# Estimates from a network trained on simulations for materials that may not exist

When bilayer Ta₂PtS₆ is calculated with ML-r2SCAN+rVV10 (remark: this method failed a lab check), the separation energy per unit area is 0.342 J m-2.
When bilayer CoTe is calculated with ML-r2SCAN+rVV10 (remark: this method failed a lab check), the separation energy per unit area is 0.368 J m-2.
When bilayer ZrTiS₄ is calculated with ML-r2SCAN+rVV10 (remark: this method failed a lab check), the separation energy per unit area is 0.296 J m-2.
When bilayer AlPTe₃ is calculated with ML-r2SCAN+rVV10 (remark: this method failed a lab check), the separation energy per unit area is 0.269 J m-2.
When bilayer PdTeI is calculated with ML-r2SCAN+rVV10 (remark: this method failed a lab check), the separation energy per unit area is 0.364 J m-2.
When bilayer Th₂HfSe₆ is calculated with ML-r2SCAN+rVV10 (remark: this method failed a lab check), the separation energy per unit area is 0.302 J m-2.
We ran ML-r2SCAN+rVV10 on bilayer Pd₃Hg₂Te₂ (remark: this method failed a lab check) and found that its separation energy per unit area is 0.589 J m-2.
We ran ML-r2SCAN+rVV10 on bilayer V₂Te₃ (remark: this method failed a lab check) and found that its separation energy per unit area is 0.343 J m-2.
We ran ML-r2SCAN+rVV10 on bilayer VTe₂ (remark: this method failed a lab check) and found that its separation energy per unit area is 0.361 J m-2.
We ran ML-r2SCAN+rVV10 on bilayer SiSe₂ (remark: this method failed a lab check) and found that its separation energy per unit area is 0.248 J m-2.
When bilayer Nb₂RbSe₄ is calculated with ML-r2SCAN+rVV10 (remark: this method failed a lab check), the separation energy per unit area is 0.357 J m-2.
We ran ML-r2SCAN+rVV10 on bilayer ScCBr (remark: this method failed a lab check) and found that its separation energy per unit area is 0.243 J m-2.
When bilayer CoSb2O3Br2 is calculated with ML-r2SCAN+rVV10 (remark: this method failed a lab check), the separation energy per unit area is 0.251 J m-2.
We ran ML-r2SCAN+rVV10 on bilayer Cr₃Se₄ (remark: this method failed a lab check) and found that its separation energy per unit area is 0.368 J m-2.
We ran ML-r2SCAN+rVV10 on bilayer VOF₃ (remark: this method failed a lab check) and found that its separation energy per unit area is 0.230 J m-2.
When bilayer RhTeF is calculated with ML-r2SCAN+rVV10 (remark: this method failed a lab check), the separation energy per unit area is 0.384 J m-2.
When bilayer Mg2Au2Se5 is calculated with ML-r2SCAN+rVV10 (remark: this method failed a lab check), the separation energy per unit area is 0.304 J m-2.
We ran ML-r2SCAN+rVV10 on bilayer Cu₂As₄S₃Cl₂ (remark: this method failed a lab check) and found that its separation energy per unit area is 0.351 J m-2.
We ran ML-r2SCAN+rVV10 on bilayer CdI₂O₆ (remark: this method failed a lab check) and found that its separation energy per unit area is 0.789 J m-2.
We ran ML-r2SCAN+rVV10 on bilayer NbFeS4 (remark: this method failed a lab check) and found that its separation energy per unit area is 0.353 J m-2.
When bilayer NdOCl is calculated with ML-r2SCAN+rVV10 (remark: this method failed a lab check), the separation energy per unit area is 0.369 J m-2.
When bilayer TiCl₂ is calculated with ML-r2SCAN+rVV10 (remark: this method failed a lab check), the separation energy per unit area is 0.198 J m-2.
When bilayer MnTe₂ is calculated with ML-r2SCAN+rVV10 (remark: this method failed a lab check), the separation energy per unit area is 0.384 J m-2.
When bilayer ZrTiTe₄ is calculated with ML-r2SCAN+rVV10 (remark: this method failed a lab check), the separation energy per unit area is 0.343 J m-2.